Estimates, from a fitted model

For each compound: ML-estimated highest zone-centre phonon frequency [cm⁻¹]; ML-estimated tensile modulus [GPa]
Ca2.73Ho1.27Bi3 | 190, 65
Sn2H2O3 | 2100, 34
HfLi3 | 340, 28
Tl2C6H24WN2 | 3200, 15
Re3Mo | 190, 370
Ru0.78Os0.22 | 250, 530
Cr4Cu6Sn3S18 | 410, 73
ZrCO4 | 1500, 190
GdGa3(AlO3)4 | 810, 270
PFeMoO7 | 1200, 80
Fe2W3O8 | 780, 160
Tm3Ag6P5O20 | 1100, 80
SrAl2S4 | 510, 62
As4S3O2 | 710, 24
OBrP | 990, 19
PrNbO4 | 810, 130
Mg2VHO5 | 2000, 130
CuNaSe2 | 240, 33
BrIn3Pr5 | 170, 71
AgZnP | 280, 100
ZrBr2.907Cl0.323 | 310, 23
Sm3Ta4Mn3HO21 | 1100, 200
Pr3GeAsO9 | 860, 140
CsNb(GeO3)3 | 990, 100
Al2FeS6Zn2 | 470, 71
Ga0.97In0.03P | 380, 130
Sr2Ca3Ce4Sb2O8 | 520, 110
Ce0.3Sm0.7In | 150, 66
NaSiBrO | 980, 33
Sr3TaFe3Ge2O14 | 870, 90
ScAsS4 | 450, 37
SrCu2P2O8 | 1200, 90